Estimates, from a fitted model

# ML-estimated Young's modulus [GPa]; ML-estimated thermal conductivity k [W/(m K)]; ML-estimated enthalpy of formation [eV/atom]
As0.04Y0.96O5.9 | 37.0 1.82 -1.19
intermetallic Nb1.09Mn1.91 | 226 7.7 -0.15
Ba2Li6MgGe2C | 55 1.47 -0.30
MnSi0.04Ge0.96N2 (space group Pna21, #33) | 199 13.6 -0.43
BaSr3Si4Ge2 | 73 1.83 -0.54
magnesium nickel iron carbide MgNi2.9Fe0.1C0.965 | 156 8.5 -0.15
Ti0.36Ta0.43V0.21C0.96O0.04 | 489 17.0 -0.84
Ge0.97Ni0.03 | 100 14.6 0.02